Machine-learning estimates, not calculations

Calculations on I41/amd Mo2N(001) on P6222 NbGe2(0001) with ML-predicted r2SCAN+rVV10 yield a work of separation of 3.47 J/m².

Calculations on the I4/mcm CuAl2 (211)/Im-3m Li (110) interface with ML-predicted r2SCAN+rVV10 yield a work of separation of 1.84 J/m².

With ML-predicted r2SCAN+rVV10, we obtain for the Pm-3m YbHg (100)/Fm-3m NdTe (100) interface a work of separation of 1.32 J/m².

Calculations on the Fd-3m LaMg2 (100)/C2/m TiO (20-1) interface with ML-predicted r2SCAN+rVV10 yield a work of separation of 1.8 J/m².

With ML-predicted r2SCAN+rVV10, we obtain for the Fm-3m YB12 (100)/Pnma MoO3 (100) interface (remark: this method failed a lab check: work of separation) a work of separation of 2.23 J/m².

Calculations on the P63/mmc Sr (10-10)/Pa-3 PdAs2 (111) interface with ML-predicted r2SCAN+rVV10 yield a work of separation of 2.61 J/m².

With ML-predicted r2SCAN+rVV10, we obtain for the P63/mmc Ti (10-10)/P6/mmm MgB2 (10-10) interface a work of separation of 5.91 J/m².

With ML-predicted r2SCAN+rVV10, we obtain for the Pm-3m PrMg (100)/F-43m AlP (100) interface (remark: this method failed a lab check: work of separation) a work of separation of 2.91 J/m².

With ML-predicted r2SCAN+rVV10, we obtain for the C2/m Ni3Sn4 (100)/P63/mmc Be (10-11) interface a work of separation of 2.72 J/m².

Calculations on Cr(110) on Li2O(110) (antifluorite structure) with ML-predicted r2SCAN+rVV10 (remark: this method failed a lab check: a work of adhesion's change between two substrates) yield a work of separation of 1.71 J/m².

Calculations on the P-4m2 InGaAs2 (112) [zincblende (110)]/Fd-3m Mg2GeO4 (110) interface with ML-predicted r2SCAN+rVV10 yield a work of separation of 1.63 J/m².

With ML-predicted r2SCAN+rVV10, we obtain for the R3m MoS2 (0001)/Fm-3m Li2Se (111) interface a work of separation of 0.27 J/m².

Calculations on the Pnma SrNbO3 (010)/P42/mnm Ti2N (111) interface with ML-predicted r2SCAN+rVV10 yield a work of separation of 3.2 J/m².

With ML-predicted r2SCAN+rVV10, we obtain for the P21/c MoO2 (010)/P-6m2 WC (10-11) interface a work of separation of 2.9 J/m².

With ML-predicted r2SCAN+rVV10, we obtain for the Fd-3m NdPt2 (100)/Fm-3m NaCl (110) interface (remark: this method failed a lab check: work of separation) a work of separation of 0.76 J/m².

Calculations on the Pm-3m YAg (111)/R-3m Ti8C5 (01-12) interface with ML-predicted r2SCAN+rVV10 yield a work of separation of 2.27 J/m².

With ML-predicted r2SCAN+rVV10, we obtain for the Fd-3m LaMg2 (100)/P4/nmm AgLaOS (001) interface (remark: this method failed a lab check: work of separation) a work of separation of 2.81 J/m².

With ML-predicted r2SCAN+rVV10, we obtain for the P63/mmc Nd (0001)/Cmcm Nb2B3 (010) interface a work of separation of 3.04 J/m².

Calculations on the I4/mmm WSi2 (001)/P4/nmm PaAs2 (001) interface with ML-predicted r2SCAN+rVV10 yield a work of separation of 1.71 J/m².

With ML-predicted r2SCAN+rVV10, we obtain for I4/mcm CuAl2(101) on P4mm BaTiO3(100) (remark: this method failed a lab check: work of separation) a work of separation of 1.49 J/m².

With ML-predicted r2SCAN+rVV10, we obtain for the P63/mmc Ti2InN (0001)/Im-3m Fe (110) interface a work of separation of 5.19 J/m².

Calculations on the Cmcm Nb2B3 (010)/P42/mnm RuO2 (100) interface with ML-predicted r2SCAN+rVV10 yield a work of separation of 4.72 J/m².

With ML-predicted r2SCAN+rVV10, we obtain for the P6/mmm SrPd5 (10-10)/P4/nmm BaHBr (001) interface (remark: this method failed a lab check: work of separation) a work of separation of 0.73 J/m².

With ML-predicted r2SCAN+rVV10, we obtain for the P-3m1 ZrTe2 (0001)/P63/mmc Er (10-10) interface a work of separation of 1.88 J/m².

With ML-predicted r2SCAN+rVV10, we obtain for Y(0001) on NbB(010) (CrB structure) (remark: this method has passed no lab check, and failed one on pairs that react) a work of separation of 3.35 J/m².

Calculations on a W (110)/N-terminated Ta2N (−12−11) stack with ML-predicted r2SCAN+rVV10 (remark: this method has passed no lab check, and failed one on pairs that react) yield a work of separation of 4.56 J/m².

Calculations on the P6/mmm YB2 (11-20)/Pm-3m LaMg (100) interface with ML-predicted r2SCAN+rVV10 yield a work of separation of 2.29 J/m².

With ML-predicted r2SCAN+rVV10, we obtain for Fm-3m YB12(111) on P3121 IrGe4(0001) a work of separation of 2.96 J/m².

Calculations on the P4/mmm CoPt (001)/I4/mcm Ta2B (001) interface with ML-predicted r2SCAN+rVV10 yield a work of separation of 5.21 J/m².

With ML-predicted r2SCAN+rVV10, we obtain for Pm-3m VTc(111) on Pm-3m TmIn3(111) a work of separation of 3.17 J/m².

With ML-predicted r2SCAN+rVV10, we obtain for the P42/mnm IrO2 (110)/I4/m Ti4O5 (001) interface a work of separation of 4.46 J/m².

Calculations on the Fm-3m CsH (100)/P-3m1 ZrS2 (0001) interface with ML-predicted r2SCAN+rVV10 yield a work of separation of 0.36 J/m².